# Estimates from a network trained on simulations (not simulated directly)

We ran ML-r2SCAN shifted to the HSE06 gap on O6Rb2Se2Sr (No. 166) and found that its refractive-index anisotropy at 589 nm is 0.145.
When Br6CaPbSr (No. 102) is calculated with ML-r2SCAN+rVV10 shifted to the HSE06 gap, the refractive-index anisotropy at 589 nm is 0.041.
We ran ML-r2SCAN+rVV10 shifted to the HSE06 gap on C14H12IN3O6 (No. 2) and found that its refractive-index anisotropy at 589 nm is 0.56.
We ran an ML model of an independent-particle absorption spectrum (r2SCAN, shifted to HSE06's gap) on Ag2MgO4 (No. 88) and found that its refractive-index anisotropy at 589 nm is 0.50.
When CsLiO3Sn (No. 12) is calculated with ML-r2SCAN+rVV10 shifted to the HSE06 gap, the refractive-index anisotropy at 589 nm is 0.050.
When OSb2Te2 (No. 2) is calculated with an ML model of an independent-particle absorption spectrum (r2SCAN, shifted to HSE06's gap), the refractive-index anisotropy at 589 nm is 0.89.
When Ag2PbBe2F8 (R-3m) is calculated with ML-r2SCAN shifted to the HSE06 gap, the refractive-index anisotropy at 589 nm is 0.0112.
We ran ML-r2SCAN+rVV10 shifted to the HSE06 gap on ClCs2I5PTl (No. 12) and found that its refractive-index anisotropy at 589 nm is 0.71.
When CuLaBiH (P3m1) is calculated with ML-r2SCAN shifted to the HSE06 gap + SOC, the refractive-index anisotropy at 589 nm is 0.48.
We ran ML-r2SCAN+rVV10 shifted to the HSE06 gap on C14H12Br12I2N2 (No. 156) and found that its refractive-index anisotropy at 589 nm is 0.224.
When AsCaO6Sb (No. 15) is calculated with ML-r2SCAN shifted to the HSE06 gap, the refractive-index anisotropy at 589 nm is 0.061.
We ran ML-r2SCAN shifted to the HSE06 gap on Ag3As2O8Sc (No. 12) and found that its refractive-index anisotropy at 589 nm is 0.040.
We ran ML-r2SCAN shifted to the HSE06 gap + SOC on PbAs4S7 (P-3m1) and found that its refractive-index anisotropy at 589 nm is 0.88.
We ran ML-r2SCAN+U shifted to the HSE06 gap on Mg2F7 (C2/c) and found that its refractive-index anisotropy at 589 nm is 0.61.
We ran ML-r2SCAN shifted to the HSE06 gap on F8NiZn3 (No. 8) and found that its refractive-index anisotropy at 589 nm is 0.0205.
We ran ML-r2SCAN shifted to the HSE06 gap on BeCu2SiTe4 (No. 121) and found that its refractive-index anisotropy at 589 nm is 0.31.
When Ba2S3V (No. 2) is calculated with ML-r2SCAN+rVV10 shifted to the HSE06 gap, the refractive-index anisotropy at 589 nm is 0.48.
When LuBr5O14 (C2/c) is calculated with ML-r2SCAN shifted to the HSE06 gap, the refractive-index anisotropy at 589 nm is 0.120.
We ran ML-r2SCAN shifted to the HSE06 gap on EuHf2O10RbSi2 (No. 12) and found that its refractive-index anisotropy at 589 nm is 0.064.
We ran ML-r2SCAN shifted to the HSE06 gap on Cs2I6O18Pd (No. 148) and found that its refractive-index anisotropy at 589 nm is 0.050.
When FeMoO6Ra2 (No. 87) is calculated with ML-r2SCAN+U shifted to the HSE06 gap, the refractive-index anisotropy at 589 nm is 0.171.
When F9Lu2Rb3 (No. 167) is calculated with ML-r2SCAN+rVV10 shifted to the HSE06 gap, the refractive-index anisotropy at 589 nm is 0.0086.
We ran ML-r2SCAN+rVV10 shifted to the HSE06 gap on PS4Y (No. 14) and found that its refractive-index anisotropy at 589 nm is 0.145.
We ran ML-r2SCAN+rVV10 shifted to the HSE06 gap on Br6LaNa3 (No. 59) and found that its refractive-index anisotropy at 589 nm is 0.0210.
When As2Ba3Ge4Nb4O26 (No. 5) is calculated with ML-r2SCAN shifted to the HSE06 gap, the refractive-index anisotropy at 589 nm is 0.057.
We ran ML-r2SCAN shifted to the HSE06 gap on Sr2GdBiO6 (R3) and found that its refractive-index anisotropy at 589 nm is 0.0244.
When K3In(SO4)3 (Pc) is calculated with ML-r2SCAN shifted to the HSE06 gap, the refractive-index anisotropy at 589 nm is 0.0075.
We ran ML-r2SCAN+rVV10 shifted to the HSE06 gap on Al2Fe6Ga2K12S19 (No. 5) and found that its refractive-index anisotropy at 589 nm is 0.27.
When Ba2O5Po (No. 15) is calculated with ML-r2SCAN shifted to the HSE06 gap, the refractive-index anisotropy at 589 nm is 0.074.
When K2InNpBr6 (P21/c) is calculated with ML-r2SCAN+U shifted to the HSE06 gap, the refractive-index anisotropy at 589 nm is 0.0162.
We ran ML-r2SCAN+rVV10 shifted to the HSE06 gap on C32H36N2 (No. 2) and found that its refractive-index anisotropy at 589 nm is 0.68.
We ran ML-r2SCAN+rVV10 shifted to the HSE06 gap on Cs6Sc2U2S5O6 (C2/m) and found that its refractive-index anisotropy at 589 nm is 0.141.